Calculated results with some random noise added

fluorite CaF2, nearest-neighbour pair of O occupying one F site and O substituting for F
functional: approximate HSE06
transition level below conduction band (+2/+1): 7.02 eV

rutile TiO2, Al_Ti-Ga_Ti pair
functional: approximate HSE06
remark: sensitive to the host's soft mode
binding energy at E_F = the host's own trapped electron's level: 0.14 eV

ZnO [P63mc], La migration by the interstitial mechanism, wurtzite, charge +3
functional: approximate r2SCAN
remark: In r2SCAN a form with the displaced host atom further from the guest, or the host further rearranged, lies up to 0.5 eV below the lowest compact form
migration barrier (in all three dimensions): 1.31 eV

alpha-Al2O3 [R-3c], silicon atom occupying an aluminum site beside carbon in place of one oxygen atom
functional: approximate HSE06
remark: C_O–Si_Al(+5) has rearranged away from the named sites; C_O–Si_Al(+5) may not be converged; the host may rearrange around C_O–Si_Al(+5)
position of the +5/+3 level above the VBM: 1.49 eV

monoclinic Ga2O3, nearest-neighbour configuration of a single Ga vacancy and the F-on-O substitution
functional: approximate HSE06
remark: v_Ga can rearrange into a lower defect
binding energy (attraction positive) for F_O(+1) + v_Ga(-1) → F_O–v_Ga(0): 1.27 eV

bixbyite In2O3, titanium substituting for indium beside hafnium on the indium site
functional: approximate HSE06
binding energy (positive if they attract) (Fermi level at the conduction band's bottom): -0.45 eV

bulk 2H-WSe2, N on Se's site next to a vacancy of Se
functional: approximate HSE06
(+1/0) level measured from the valence band maximum: 1.06 eV

zinc-blende InP, Si occupying one In site next to Cd occupying one In site
functional: approximate HSE06
binding energy evaluated at mid-gap: 0.11 eV

bixbyite Y2O3, N_O-V_O complex
functional: approximate HSE06
ε(+2/+1) above the valence band maximum: 2.11 eV

hafnon, HfSiO4, Si_Hf-V_Hf complex
functional: approximate HSE06
binding energy of the -1 complex: 3.14 eV

ZrSiO4 [I41/amd], S_i in the -2 charge state, zircon-type
functional: approximate r2SCAN
remark: In r2SCAN a form with the displaced host atom further from the guest, or the host further rearranged, lies up to 0.7 eV below the lowest compact form
migration energy (along [0 0 1]): 0.76 eV

tetragonal SrTiO3, nearest-neighbour pair of the Al-on-Ti substitution and Sc substituting for Ti
functional: approximate HSE06
remark: sensitive to the host's soft mode; the perfect host can distort, which the reference lacks
equilibrium binding energy at the conduction band's bottom: -0.01 eV